Surrogate-model predictions for known or invented materials

[ML-r2SCAN] BaCuZn₂ (Cmcm), Cu_Zn + Zn_Cu antisite pair, charge: 0: ΔE for site exchange of a nearby atom pair = 0.12 eV
[ML-r2SCAN] SrLaPtSi₂ (C2/m), Sr_La + La_Sr antisite pair, charge: 0: ΔE for site exchange of a nearby atom pair = 0.19 eV
[ML-r2SCAN] PtPd₃Si₄ (P2₁/m), Pt_Pd + Pd_Pt antisite pair, charge: 0: ΔE for site exchange of a nearby atom pair = 0.07 eV
[ML-r2SCAN] Al₂Bi₃SbCl₁₄ (Pmn2₁), Cl_Bi + Bi_Cl antisite pair, charge: 0: ΔE for site exchange of a nearby atom pair = 1.81 eV
[ML-r2SCAN] BaV₆Sb₂Rh₅ (I4/mmm), Rh/V site exchange, charge: 0: ΔE for site exchange of a nearby atom pair = 0.93 eV
[ML-r2SCAN] Sm₂Sc₂AgHg₂Pd (F4̄3m), Hg_Ag + Ag_Hg antisite pair, charge: 0: ΔE for site exchange of a nearby atom pair = -0.13 eV
[ML-r2SCAN] wurtz-stannite Ag₂CdSiS₄, Ag_Cd + Cd_Ag antisite pair, charge: 0: ΔE for site exchange of a nearby atom pair = 0.23 eV
[ML-r2SCAN] Si₇Te₂₁O₄ (P4̄3m), O_Si + Si_O antisite pair, charge: 0: ΔE for site exchange of a nearby atom pair = 4.99 eV
[ML-r2SCAN] La₅Ga₃Ge₆ (C2/m), Ga_Ge + Ge_Ga antisite pair, charge: 0: ΔE for site exchange of a nearby atom pair = 0.19 eV
[ML-r2SCAN] Ba₂CBi (P1), Bi_C + C_Bi antisite pair, charge: 0: ΔE for site exchange of a nearby atom pair = 4.32 eV
[ML-r2SCAN] AgAsS (P2₁3), Ag_As + As_Ag antisite pair, charge: 0: ΔE for site exchange of a nearby atom pair = 1.57 eV
[ML-r2SCAN] GeSb₄As₃ (R3m), Ge_Sb + Sb_Ge antisite pair, charge: 0: ΔE for site exchange of a nearby atom pair = 0.04 eV